Q: What does an ML model of a learned potential give for amorphous Ge–Si–Se (45 at.% Ge, 25 at.% Si and 30 at.% Se)?
A: The ρ is 4.24 g/cc.

Task: estimate the ML-r2SCAN meta-GGA result for the Pd(W) alloy at 450 K.
Answer: Gibbs energy of GB segregation -0.17 eV

Q: What does ML-r²SCAN with HSE06's shift give for amorphous Ge–Te–S (16 at.% Ge, 68 at.% Te and 16 at.% S) (remark: a learned potential made the glass; this method failed a lab check)?
A: The estimated Tauc optical gap is 0.68 eV.

Task: estimate the ML-r²SCAN+rVV10 result for C₆H₃Li₂N₃O₇ (space group P2₁, no. 4).
Answer: effective mass (holes) 10.8 mₑ

Q: What does ML-r2SCAN meta-GGA give for Ti₆Si₂Te₂N (space group P4/mmm, no. 123)?
A: The ħω_p is 2.43 eV.

Q: What does ML-r2SCAN meta-GGA give for Nb3Pt (space group I-4)?
A: The modulus of rigidity (G) is 73 GPa.

Task: estimate the ML-r2SCAN meta-GGA result for CoPt on amorphous ZrO2 (remark: a learned potential made the glass).
Answer: unrelaxed work of separation 1.76 J/m^2

Task: estimate the ML-r2SCAN meta-GGA result for Zr₁₂Mn₄Cr₂Ag₂Pt (space group C2/m, no. 12).
Answer: formation energy per atom -0.10 eV/atom